Approximate values: calculated results with some random noise added.

Turning to a pair made of Al-site Be and Al-site Ge in 2H-AlN, the approximate HSE06 binding energy Eb (neutral defects, isolated defects minus complex) amounts to 4.66 eV.
For a pair made of Al-site Y and the N self-interstitial in wurtzite AlN, the approximate HSE06 metastable charge-state transition level (-/2-) under the CBM is -0.01 eV.
According to approximate r2SCAN, the segregation energy from bulk Si0.75Ge0.25 for interstitial Br at the Si0.75Ge0.25/Si(001) interface (0.84·10¹⁴ at./cm²) (remark: the alloy is an ordered stand-in) equals about -0.03 eV.
Our approximate HSE06 estimate of the binding energy Eb (Fermi level at the conduction band minimum, isolated defects minus complex) for a pair made of Hf-site Al and Hf-site Mg in ordered Hf0.5Zr0.5O2 (Pc, atomically ordered alloy) is -0.3 eV.
Applied to a pair made of Al-site Ge and the N self-interstitial in 2H-AlN, approximate r2SCAN gives the metastable charge-state transition level (-/2-) referenced to the VBM as 3.8 eV.
As for a pair made of Ge-site Al and Ge-site Si in argutite (GeO2), the binding energy Eb (neutral defects, isolated defects minus complex) with approximate HSE06 comes out at about 0.20 eV.
Estimated maximum saddle-point energy of jumps in which the solute moves for Mn migration by the vacancy mechanism in ZrN (Fm-3m, rock-salt, on Zr's site, paired with a vacancy of Zr) (remark: The lowest form has the vacancy as far from the guest as the definition allows, so they may repel, and be kept together only by the definition) (approximate r2SCAN): about 1.44 eV.
Modelling Mn in place of Al or Ga at the interface of AlAs on GaAs(001) (1.56×10¹⁴ per cm²) with approximate r2SCAN, one finds that the ΔE for solute transfer (bulk GaAs → bulk AlAs) is 0.15 eV.
According to approximate PBE0, the binding energy Eb ((Ca_La–Hf_Al) (q = 0) from Ca_La (q = -1) + Hf_Al (q = +1), isolated defects minus complex) for a pair made of La-site Ca and Al-site Hf in rhombohedral perovskite AlLaO3 equals about 0.06 eV.
Next is a pair made of Zr-site Nb and a H interstitial in monoclinic ZrO2, where approximate HSE06 puts the charge-state transition level (+/0) under the CBM at 1.78 eV.
The impurity-vacancy binding energy (positive for attraction) obtained with approximate r2SCAN for the Mg–vacancy pair moving on the Au sublattice in fcc Au is about 0.12 eV.
The approximate r2SCAN functional places the upper limit of the migration energy within the (0 0 1) plane for Ta interstitial migration in ordered crystalline ZnGaInO4 (net charge +5) (remark: The r2SCAN search in the smaller supercell gave a path whose top lies 0.4 eV above this path's highest saddle in that same cell; In r2SCAN a form with the displaced host atom further from the guest, or the host further rearranged, lies up to 1.2 eV below the lowest compact form) at about 1.76 eV.
According to approximate HSE06, the binding energy Eb (Fermi level at the conduction band minimum, isolated defects minus complex) for a pair made of O-site S and Ga-site Zn in monoclinic Ga2O3 equals -0.03 eV.
Turning to the amorphous Al2O3–Ag3Ru interface (remark: a learned potential made the glass), the approximate r2SCAN unrelaxed interfacial separation energy per unit area amounts to about 0.2 J m-2.
We report the approximate r2SCAN segregation energy from bulk Si0.75Ge0.25 for Cu as an interstitial at the interface of Si0.75Ge0.25 on Si(001) (0.84×10¹⁴ per cm²) (remark: the alloy is an ordered stand-in) as -0.06 eV.
For Ru migration by the interstitial mechanism in GeO2 (P3121, α-quartz, charge +1, unpaired electrons: 3), the approximate r2SCAN E_mig along [0 0 1] is 0.04 eV.
For a pair made of Si-site Ga and Si-site Ga in α-quartz SiO2 (P3221), approximate r2SCAN gives the charge-state transition level (-/2-) referenced to the VBM as 2.26 eV.
When the Cl–vacancy pair moving on the S sublattice in bulk 2H-WS2 (singly positive) (remark: At the highest saddle the closed shell isn't the lowest electronic state) is treated with approximate r2SCAN, the maximum saddle-point energy of jumps in which the solute moves is about 2.99 eV.
